Approximate values: calculated results with some random noise added.

As for a bilayer with MoSTe on top of Mo0.75W0.25S2 (remark: this method failed a lab check: barrier for holes), the VBO (Mo0.75W0.25S2 relative to MoSTe) with approximate r2SCAN+rVV10 with HSE06 band edges comes out at about -1.0 eV.
The short answer is that the approximate r2SCAN meta-GGA Em in the (0 0 1) plane (upper bound) for F migration by the interstitial mechanism in Al2O3 (C2/m, θ-phase, charge -1) is 1.88 eV.
Property: E_bind (Ga_Al^{0} + La_Al^{0} → (Ga_Al–La_Al)^{0}, isolated defects minus complex); system: a defect pair of Ga incorporated on the Al sublattice and La incorporated on the Al sublattice in α-Al2O3 (R-3c); approximate PBE0 value: about -0.04 eV.
Turning to F on O's site next to Ge on Zr's site in monoclinic ZrO2 (P21/c), the approximate r2SCAN meta-GGA minimum computed energy of the pair at 3.96 Å relative to the pair at its shortest separation (total charge +1) amounts to 0.13 eV.
